Machine-learning estimates, not calculations

At the ML-predicted r2SCAN+rVV10 level, R-3m RbErO<sub>2</sub> (10-14) grown on P-6m2 GaSe (0001) shows a work of separation W<sub>sep</sub> of 0.39 J m⁻².

According to ML-predicted r2SCAN+rVV10, Im-3m V (110) grown on R-3c AlF<sub>3</sub> (11-20) (remark: this method failed a lab check: work of separation) has a work of separation W<sub>sep</sub> of 1.02 J m⁻².

According to ML-predicted r2SCAN+rVV10, Pm-3m Ba<sub>3</sub>SnO (111) grown on P4/mbm Hf<sub>3</sub>Ge<sub>2</sub> (110) has a work of separation W<sub>sep</sub> of 2.19 J m⁻².

According to ML-predicted r2SCAN+rVV10, P4/mmm TiAl(001) on I41/amd ScPO4(110) (remark: this method failed a lab check: work of separation) has a work of separation W<sub>sep</sub> of 1.75 J m⁻².

According to ML-predicted r2SCAN+rVV10, P6<sub>2</sub>22 TaGe<sub>2</sub> (10-10) grown on P3<sub>2</sub>21 SiO<sub>2</sub> (01-11) (remark: this method failed a lab check: work of separation) has a work of separation W<sub>sep</sub> of 2.22 J m⁻².

At the ML-predicted r2SCAN+rVV10 level, Cmcm YGe (111) grown on P6<sub>3</sub>/mmc Hf (10-10) shows a work of separation W<sub>sep</sub> of 2.71 J m⁻².

At the ML-predicted r2SCAN+rVV10 level, R-3m Sb<sub>2</sub>Te<sub>3</sub> (0001) grown on P6<sub>3</sub>mc AlN (11-20) shows a work of separation W<sub>sep</sub> of 0.48 J m⁻².

According to ML-predicted r2SCAN+rVV10, a film of Au (111) on TiSi (110) (remark: this method has passed no lab check, and failed one on pairs that react) has a work of separation W<sub>sep</sub> of 2.5 J m⁻².

According to ML-predicted r2SCAN+rVV10, Pm-3m Ti<sub>3</sub>AlC (111) grown on I4/mmm WSi<sub>2</sub> (110) has a work of separation W<sub>sep</sub> of 4.36 J m⁻².

According to ML-predicted r2SCAN+rVV10, P6<sub>3</sub>22 Ni<sub>3</sub>N (0001) grown on Im-3m Mo (100) has a work of separation W<sub>sep</sub> of 4.82 J m⁻².

At the ML-predicted r2SCAN+rVV10 level, I4/mmm In (101) grown on R-3m KErS<sub>2</sub> (10-14) (remark: this method failed a lab check: work of separation) shows a work of separation W<sub>sep</sub> of 0.6 J m⁻².

According to ML-predicted r2SCAN+rVV10, R-3m Sb (0001) grown on F-43m AlP (110) (remark: this method failed a lab check: work of separation) has a work of separation W<sub>sep</sub> of 0.4 J m⁻².